Estimated by a model fitted to DFT

ML-predicted r2SCAN+rVV10 predicts that MgGeN2(010) covered by K(100) (remark: this method failed a lab check: work of separation) has a work of interfacial separation of 0.57 J m-2.
ML-predicted r2SCAN+rVV10 predicts that ThTe(100) covered by TaC(100) has a work of interfacial separation of 2.76 J m-2.
ML-predicted r2SCAN+rVV10 predicts that Al3Sc(111) on MgWO4(010) (wolframite structure) (remark: this method failed a lab check: a work of adhesion's change between two substrates) has a work of separation (WoS) of 0.73 J m-2.
ML-predicted r2SCAN+rVV10 gives RbYS2(10-14) covered by Sc5Si3(10-10) (remark: this method failed a lab check: work of separation) a work of interfacial separation of 1.01 J m-2.
ML-predicted r2SCAN+rVV10 gives P6422 TaSi2(10-11) on Pnma TlAgTe(100) (remark: this method failed a lab check: work of separation) a work of interfacial separation of 1.14 J m-2.
ML-predicted r2SCAN+rVV10 predicts that ZnTe(110) covered by Ni2B(110) (remark: this method failed a lab check: work of separation) has a work of interfacial separation of 2.04 J m-2.
ML-predicted r2SCAN+rVV10 predicts that I4/mcm Hf2Si(101) on Pmmn Cu3Sn(001) has a work of interfacial separation of 2.92 J m-2.
ML-predicted r2SCAN+rVV10 gives Pm-3n Nb3Te(110) on Fm-3m NiSi2(110) a work of interfacial separation of 4.18 J m-2.
ML-predicted r2SCAN+rVV10 gives R3m MoS2(0001) on Fddd SrN6(113) a work of interfacial separation of 0.26 J m-2.
ML-predicted r2SCAN+rVV10 gives Pnma Pt2Ge3(001) on P-3m1 HfTe2(0001) a work of interfacial separation of 0.54 J m-2.
ML-predicted r2SCAN+rVV10 gives Al3Sc(111) on GeO2(0001) (quartz type) (remark: this method failed a lab check: a work of adhesion's change between two substrates) a work of separation (WoS) of 0.58 J m-2.
ML-predicted r2SCAN+rVV10 predicts that P-3m1 Co2AlSi2(01-11) on Pnma SrHfO3(101) (remark: this method failed a lab check: work of separation) has a work of interfacial separation of 1.46 J m-2.
ML-predicted r2SCAN+rVV10 gives CoSi2(110) covered by YGa2(0001) a work of interfacial separation of 3.1 J m-2.
ML-predicted r2SCAN+rVV10 predicts that ThNiSn(100) covered by Li(110) (remark: this method failed a lab check: work of separation) has a work of interfacial separation of 1.39 J m-2.
ML-predicted r2SCAN+rVV10 gives I41/amd YSi2(103) on Ibam SiS2(110) (remark: this method failed a lab check: work of separation) a work of interfacial separation of 0.25 J m-2.
ML-predicted r2SCAN+rVV10 predicts that TiS3(10-1) covered by Sc3InN(100) (remark: this method failed a lab check: work of separation) has a work of interfacial separation of 3.13 J m-2.
ML-predicted r2SCAN+rVV10 gives Cu3Au(111) on NaTaO3(001) (orthorhombic perovskite structure) (remark: this method failed a lab check: a work of adhesion's change between two substrates) a work of separation (WoS) of 0.77 J m-2.
ML-predicted r2SCAN+rVV10 predicts that MgTiO3(0001) covered by PrB6(111) (remark: this method failed a lab check: work of separation) has a work of interfacial separation of 0.84 J m-2.
ML-predicted r2SCAN+rVV10 gives CoPt(100) covered by Ta5Si3(211) a work of interfacial separation of 4.78 J m-2.
ML-predicted r2SCAN+rVV10 predicts that F-43m ZnSe(110) on Pm-3m CsPbBr3(100) has a work of interfacial separation of 0.36 J m-2.
ML-predicted r2SCAN+rVV10 predicts that ZnSb2O6(100) covered by ThP(100) (remark: this method failed a lab check: work of separation) has a work of interfacial separation of 3.1 J m-2.
ML-predicted r2SCAN+rVV10 gives CrB(010) covered by Pd3Sn(111) a work of interfacial separation of 3.48 J m-2.
ML-predicted r2SCAN+rVV10 predicts that Pt(001) on SiC(110) (zinc blende type) (remark: this method failed its lab check) has a work of separation (WoS) of 3.95 J m-2.
ML-predicted r2SCAN+rVV10 predicts that NbTe2(20-1) covered by SiTe2(0001) has a work of interfacial separation of 0.36 J m-2.
ML-predicted r2SCAN+rVV10 predicts that CaGe2O5(010) covered by TbN(100) has a work of interfacial separation of 1.13 J m-2.
ML-predicted r2SCAN+rVV10 predicts that TlI(001) covered by YPt3(110) (remark: this method failed a lab check: work of separation) has a work of interfacial separation of 1.58 J m-2.
ML-predicted r2SCAN+rVV10 gives CoAl(100) covered by TbTe(100) a work of interfacial separation of 2.86 J m-2.
ML-predicted r2SCAN+rVV10 predicts that RbLuS2(0001) covered by HfTe5(010) (remark: this method failed a lab check: work of separation) has a work of interfacial separation of 0.37 J m-2.
ML-predicted r2SCAN+rVV10 predicts that Cu(100) covered by LiPb(10-11) has a work of interfacial separation of 2.01 J m-2.
ML-predicted r2SCAN+rVV10 predicts that FeAl3Si2(001) covered by YZn(110) has a work of interfacial separation of 3.11 J m-2.
ML-predicted r2SCAN+rVV10 gives SrCN2(01-12) covered by YB2(10-11) (remark: this method failed a lab check: work of separation) a work of interfacial separation of 1.09 J m-2.
ML-predicted r2SCAN+rVV10 predicts that Os(0001) covered by TaIr3(100) has a work of interfacial separation of 6.21 J m-2.